Machine-learning estimates, not calculations

Formula; Theory; Remark; Work of separation [J/m²]
Fm3̄m Au(110)/Pm3̄m LaPd₃(100); ML-estimated r2SCAN+rVV10; -; 3
Pnnm RuSb₂(110)/R3̄c GaBO₃(101̄1); ML-estimated r2SCAN+rVV10; -; 0.5
Fm3̄m CaO(100)/Pmc2₁ ScAlN₂(110) [wurtzite (10-10)]; ML-estimated r2SCAN+rVV10; -; 1.4
film of Ce(111) on ZnTiO₃(101̄4); ML-estimated r2SCAN+rVV10; this method failed a lab check: a work of adhesion's change between two substrates; 2.5
Fm3̄m Rh(110)/R3̄m Sr₂NBr(101̄4); ML-estimated r2SCAN+rVV10; this method failed a lab check: work of separation; 1.8
Sr(111) on SiO2(101) (α-cristobalite structure); ML-estimated r2SCAN+rVV10; this method failed a lab check: a work of adhesion's change between two substrates; 0.3
Pnma Sb2Se3(100) on Pm-3m RbGeI3(100); ML-estimated r2SCAN+rVV10; -; 0.3
Fd-3m LuRh2(100) on Pm-3m SmRh(100); ML-estimated r2SCAN+rVV10; -; 4.1
Pm3̄m BaNbO₃(100)/Fm3̄m Co₂FeAl(100); ML-estimated r2SCAN+rVV10; -; 4
Pm3̄m TiRe(111)/P6₃/mmc NiSb(101̄1); ML-estimated r2SCAN+rVV10; -; 4
P2₁/m Nb₂Se₃(101̄)/Fm3̄m LaH₂(111); ML-estimated r2SCAN+rVV10; -; 1.5
P-421m AgYTe2(101) on P-3m1 SrMg2Bi2(0001); ML-estimated r2SCAN+rVV10; -; 0.6